Neural-network predictions for real and hypothetical materials.

ML-r²SCAN with HSE06 band edges run on CsNaLaNbO5 [#129], v(Na), optimal growth conditions for forming the defect (remark: further charges may be stable) finished: defect formation enthalpy with the Fermi energy at midgap = 0.3 eV
ML-r²SCAN with HSE06 band edges run on AlPO4 [#152], F(O), optimal growth conditions for forming the defect (remark: further charges may be stable) finished: defect formation enthalpy with the Fermi energy at midgap = 1.5 eV
an ML model of the study of a defect (r²SCAN+rVV10, against HSE06's band edges) run on Bi2Te3 [#12], Ga(i) (remark: further charges may be stable) finished: mid-gap defect formation energy in the most favourable chemical-potential limit = 0.7 eV
ML-r²SCAN+rVV10 with HSE06 band edges run on BaZnSnS4 [#43], Ag(Sn), optimal growth conditions for forming the defect (remark: further charges may be stable) finished: defect formation enthalpy with the Fermi energy at midgap = 1.7 eV
ML-r²SCAN with HSE06 band edges run on RbLi6SbO6 [#166], C(Sb), optimal growth conditions for forming the defect (remark: further charges may be stable) finished: defect formation enthalpy with the Fermi energy at midgap = 3.2 eV
an ML model of the study of a defect (r²SCAN, against HSE06's band edges) run on In3GaO6 [#148], H(i) (remark: further charges may be stable) finished: mid-gap defect formation energy in the most favourable chemical-potential limit = -0.3 eV
ML-r²SCAN with HSE06 band edges run on GdV3O9 [#11], N(O), optimal growth conditions for forming the defect (remark: further charges may be stable) finished: defect formation enthalpy with the Fermi energy at midgap = 4.4 eV
an ML model of the study of a defect (r²SCAN, against HSE06's band edges) run on BaV8O21 [P-1], Si on V's site (remark: further charges may be stable) finished: mid-gap defect formation energy in the most favourable chemical-potential limit = 2.0 eV
an ML model of the study of a defect (r²SCAN+rVV10, against HSE06's band edges) run on ZnI2 [#164], Se(I) (remark: further charges may be stable) finished: mid-gap defect formation energy in the most favourable chemical-potential limit = 0.6 eV
ML-r²SCAN with HSE06 band edges run on NdBeSiBN4 [P31c], S on N's site, in the growth that favours it most (remark: further charges may be stable) finished: defect formation enthalpy with the Fermi energy at midgap = 2.7 eV
an ML model of the study of a defect (r²SCAN+rVV10, against HSE06's band edges) run on GaS [#194], H(i) (remark: further charges may be stable) finished: mid-gap defect formation energy in the most favourable chemical-potential limit = 1.9 eV
an ML model of the study of a defect (r²SCAN+rVV10, against HSE06's band edges) run on Hg2CdTe2S [#36], O(i) (remark: further charges may be stable) finished: mid-gap defect formation energy in the most favourable chemical-potential limit = 1.5 eV
ML-r²SCAN with HSE06 band edges run on Tl2CuCdScTe4 [#8], v(Cd), optimal growth conditions for forming the defect (remark: further charges may be stable) finished: defect formation enthalpy with the Fermi energy at midgap = -0.2 eV
ML-r²SCAN with HSE06 band edges run on Ba16At7IN8 [#166], Mo(At), optimal growth conditions for forming the defect (remark: further charges may be stable) finished: defect formation enthalpy with the Fermi energy at midgap = 3.0 eV
ML-r²SCAN+rVV10 with HSE06 band edges run on InSe [C2/m], Te on Se's site, in the growth that favours it most (remark: further charges may be stable) finished: defect formation enthalpy with the Fermi energy at midgap = 0.1 eV
ML-r²SCAN+rVV10 with HSE06 band edges run on SrYCuTeSe2 [Cmcm], Cu vacancy, in the growth that favours it most (remark: further charges may be stable) finished: defect formation enthalpy with the Fermi energy at midgap = 0.1 eV
ML-r²SCAN+rVV10 with HSE06 band edges run on MgCa4O5 [#160], Ca(O), optimal growth conditions for forming the defect (remark: further charges may be stable) finished: defect formation enthalpy with the Fermi energy at midgap = 2.4 eV
ML-r²SCAN+rVV10 with HSE06 band edges run on BaIn2Te2Se2 [#22], v(Ba), optimal growth conditions for forming the defect (remark: further charges may be stable) finished: defect formation enthalpy with the Fermi energy at midgap = 1.2 eV
ML-r²SCAN+rVV10 with HSE06 band edges run on GaAl4Sb5 [#44], H(i), optimal growth conditions for forming the defect (remark: further charges may be stable) finished: defect formation enthalpy with the Fermi energy at midgap = 1.6 eV
ML-r²SCAN with HSE06 band edges run on CaGa2Se4 [#70], Li(Ca), optimal growth conditions for forming the defect (remark: further charges may be stable) finished: defect formation enthalpy with the Fermi energy at midgap = 0.1 eV
ML-r²SCAN+rVV10 with HSE06 band edges run on Ge4SeS3 [#2], Sb(Se), optimal growth conditions for forming the defect (remark: further charges may be stable) finished: defect formation enthalpy with the Fermi energy at midgap = 0.9 eV
ML-r²SCAN with HSE06 band edges run on MgBe2(PO4)2 [#165], Be(i), optimal growth conditions for forming the defect (remark: further charges may be stable) finished: defect formation enthalpy with the Fermi energy at midgap = 3.2 eV
ML-r²SCAN+rVV10 with HSE06 band edges run on Na2MgCd2SnTe5 [P-1], interstitial Cd, in the growth that favours it most (remark: further charges may be stable) finished: defect formation enthalpy with the Fermi energy at midgap = 1.6 eV
ML-r²SCAN with HSE06 band edges run on HfTi4O10 [I41/a], interstitial O, in the growth that favours it most (remark: further charges may be stable) finished: defect formation enthalpy with the Fermi energy at midgap = 2.4 eV